Surrogate-model predictions

| compound | method | remark | result |
|---|---|---|---|
| Pmmn RuB2(001) on Fm-3m CaS(100) | ML-estimated r2SCAN+rVV10 | this method failed a lab check: work of separation | work of separation (WoS) 1.2 J/m² |
| Pnma Pt2Ge3(100) on P-3m1 SrMg2Bi2(10-11) | ML-estimated r2SCAN+rVV10 | this method failed a lab check: work of separation | work of separation (WoS) 1.3 J/m² |
| tetragonal HfH₂(112)/hcp Lu(10-10) | ML-estimated r2SCAN+rVV10 | - | work of separation (WoS) 2.7 J/m² |
| antifluorite Rh₂P(110)/orthorhombic perovskite NaMgF₃(010) | ML-estimated r2SCAN+rVV10 | this method failed a lab check: work of separation | work of separation (WoS) 0.5 J/m² |
| Cu(001)/zinc blende-structured BN(110) | ML-estimated r2SCAN+rVV10 | this method failed its lab check | interfacial cleavage energy 1.4 J/m² |
| I4/mcm CuAl2(101) on Fm-3m Rh(111) | ML-estimated r2SCAN+rVV10 | - | work of separation (WoS) 4.5 J/m² |
| C40 TaGe₂(0001)/tetragonal W₅Si₃(110) | ML-estimated r2SCAN+rVV10 | - | work of separation (WoS) 3.9 J/m² |
| L12 HfIr₃(111)/tetragonal MnPd(001) | ML-estimated r2SCAN+rVV10 | - | work of separation (WoS) 4.4 J/m² |
| orthorhombic YCuS₂(100)/tetragonal BaO₂(110) | ML-estimated r2SCAN+rVV10 | - | work of separation (WoS) 0.7 J/m² |
| cubic ZrMo₂(100)/hexagonal ZnO(11-20) | ML-estimated r2SCAN+rVV10 | this method failed a lab check: work of separation | work of separation (WoS) 3 J/m² |
| hexagonal ZrB₂(10-11)/cubic InAs(110) | ML-estimated r2SCAN+rVV10 | this method failed a lab check: work of separation | work of separation (WoS) 1.7 J/m² |
| CsCl-type TmTl(110)/tetragonal Y₂BiO₂(001) | ML-estimated r2SCAN+rVV10 | - | work of separation (WoS) 2 J/m² |
| P63/mmc Zr(0001) on Pm-3m SrTiO3(110) | ML-estimated r2SCAN+rVV10 | this method failed a lab check: work of separation | work of separation (WoS) 2.6 J/m² |
| L12 ThRh₃(110)/rhombohedral BaNiF₆(11-20) | ML-estimated r2SCAN+rVV10 | this method failed a lab check: work of separation | work of separation (WoS) 3.6 J/m² |
| CsCl-type SmRh(110)/hexagonal Tm(0001) | ML-estimated r2SCAN+rVV10 | - | work of separation (WoS) 2.9 J/m² |
| tetragonal TiSb₂(112)/hexagonal Tm(0001) | ML-estimated r2SCAN+rVV10 | - | work of separation (WoS) 2.6 J/m² |
| Pm-3m YMg(100) on Cc Cu2SiS3(010) | ML-estimated r2SCAN+rVV10 | this method failed a lab check: work of separation | work of separation (WoS) 2.9 J/m² |
| cubic MgAg(110)/rhombohedral BiFeO₃(11-20) | ML-estimated r2SCAN+rVV10 | this method failed a lab check: work of separation | work of separation (WoS) 2.1 J/m² |
| NaCl-type NdTe(100)/pyrite-type RuTe₂(100) | ML-estimated r2SCAN+rVV10 | this method failed a lab check: work of separation | work of separation (WoS) 1.2 J/m² |
| fcc Au(110)/body-centered tetragonal In(001) | ML-estimated r2SCAN+rVV10 | - | work of separation (WoS) 2.1 J/m² |
| monoclinic TaSe₃(10-2)/face-centered cubic Ag(110) | ML-estimated r2SCAN+rVV10 | - | work of separation (WoS) 1 J/m² |
| α-NdB₃O₆(10-1)/orthorhombic Sr₂Sn(001) | ML-estimated r2SCAN+rVV10 | - | work of separation (WoS) 0.9 J/m² |
| cubic ZrRh₃(100)/monoclinic TaON(111) | ML-estimated r2SCAN+rVV10 | this method failed a lab check: work of separation | work of separation (WoS) 2.6 J/m² |
| orthorhombic BaCeO₃(001)/tetragonal HfO₂(100) | ML-estimated r2SCAN+rVV10 | - | work of separation (WoS) 2.4 J/m² |